Estimates, from a fitted model

For each compound: ML-estimated fundamental gap [eV]; ML-estimated formation enthalpy [eV atom⁻¹]; ML-estimated melting point [K]; ML-estimated thermal conductivity [W/(m K)]
tetragonal Li0.08Br0.12CdP2 [I4122, No. 98] = 1.84 -0.25 1008 2.11
PbGeMo0.2Te0.8O6 = 3.38 -1.5 1237 2.34
Tl2HgSnSe4 = 1.11 -0.37 865 0.390
LiSbS0.02Te1.98 = 0.23 -0.51 877 0.84
Hf0.95Ti0.05Te2O8 = 3.42 -1.8 1490 4.95
Pr2Mo4O15 = 3.35 -2.5 1292 1.85
Fe11Si19 = 0.68 -0.34 1599 14.1
Zr3Fe4Se14 = 0.70 -0.8 1289 3.39
Sr0.6Ca0.4ZnSO = 3.66 -2.1 1606 2.30
Be3FeP3 = 0.80 -0.47 1573 9.6
ZnO0.9F0.1 = 3.45 -1.8 1858 10.9
Er2CsTa3S2O15 = 4.02 -2.8 1603 1.72
BaCa4Au2O8 = 2.48 -2.3 1856 2.31
K0.97Cs0.03BiS2 = 1.35 -0.8 1152 0.92
orthorhombic CeSc0.2In0.8O3 [Pnma, No. 62] = 2.95 -3.1 2165 2.45
Na2Mn(SeO3)2 = 4.01 -1.6 924 1.58